compound; functional; remark; formation energy [eV/atom]
a-Si0.64Zr0.36O0.511N0.992; ML-r2SCAN+rVV10; a learned potential made the glass; -1.9
amorphous Ta89Te11 oxide; ML-r2SCAN+rVV10; a learned potential made the glass; -2.8
a-Ge12Sb29Te55S4; ML-r2SCAN+rVV10; a learned potential made the glass; 0.0
a-Fe12Sb29Te59; ML-r2SCAN+rVV10; a learned potential made the glass; 0.0
amorphous Nb51Sr26Si23 oxide; ML-r2SCAN+rVV10; a learned potential made the glass; -3.0
amorphous Ba49Ti25Zr19Al7 oxide; ML-r2SCAN+rVV10; a learned potential made the glass; -3.4
a-(In2O3)0.538(MgO)0.292(WO3)0.169; ML-r2SCAN+rVV10; a learned potential made the glass; -2.0
a-(TeO2)0.824(Al2O3)0.106(In2O3)0.071; ML-r2SCAN+rVV10; a learned potential made the glass; -1.5
amorphous Sb54Al46 oxynitride with 40% N; ML-r2SCAN+rVV10; a learned potential made the glass; -1.6
a-(Al2O3)0.481(HfO2)0.519; ML-r2SCAN+rVV10; a learned potential made the glass; -3.4
amorphous Sb23Te42Se35; ML-r2SCAN+rVV10; a learned potential made the glass; 0.0
a-Si0.85Ti0.15O0.839N0.774; ML-r2SCAN+rVV10; a learned potential made the glass; -2.0
amorphous Te44Ti23Ba24W9 oxide; ML-r2SCAN+rVV10; a learned potential made the glass; -2.2
Co88Ti7B5 amorphous alloy; ML-r2SCAN; a learned potential made the glass; 0.0
a-Ge28Sb13Se32S27; ML-r2SCAN+rVV10; a learned potential made the glass; -0.2
amorphous Zr42Hf27Nb22Al9 oxide; ML-r2SCAN+rVV10; a learned potential made the glass; -3.4
a-(La2O3)0.282(ZrO2)0.551(HfO2)0.167; ML-r2SCAN+rVV10; a learned potential made the glass; -3.7
a-Zn30In9Ge35Te26; ML-r2SCAN+rVV10; a learned potential made the glass; -0.1
a-W0.9Nb0.1O1.18N1.18; ML-r2SCAN+rVV10; a learned potential made the glass; -1.4
amorphous Zn36Sb26Ti22In16 oxide; ML-r2SCAN+rVV10; a learned potential made the glass; -2.1
a-(TeO2)0.925(Nb2O5)0.075; ML-r2SCAN+rVV10; a learned potential made the glass; -1.4
a-Y0.49Si0.27B0.24O0.995N0.427; ML-r2SCAN+rVV10; a learned potential made the glass; -2.8
amorphous Fe67Ti12Co21; ML-r2SCAN; a learned potential made the glass; 0.0
a-La0.67Si0.24B0.09O0.896N0.483; ML-r2SCAN+rVV10; a learned potential made the glass; -2.8
a-(Al2O3)0.2(ZnO)0.386(In2O3)0.179(GeO2)0.234; ML-r2SCAN+rVV10; a learned potential made the glass; -2.1
Ni41Co40P19 amorphous alloy; ML-r2SCAN; a learned potential made the glass; -0.1
a-Ge27Si24P12Se37; ML-r2SCAN+rVV10; a learned potential made the glass; -0.1
a-(HfO2)0.795(Y2O3)0.181(La2O3)0.024; ML-r2SCAN+rVV10; a learned potential made the glass; -3.8
a-Si0.89B0.11O0.741N0.803; ML-r2SCAN+rVV10; a learned potential made the glass; -1.8
a-Co23C49N28 (mass density 3.153 g cm⁻³); ML-r2SCAN+rVV10; a learned potential made the glass; 0.3
a-Hf44N41O15 (mass density 2.877 g cm⁻³); ML-r2SCAN+rVV10; a learned potential made the glass; -2.1
a-As11Sb29Se60; ML-r2SCAN+rVV10; a learned potential made the glass; -0.1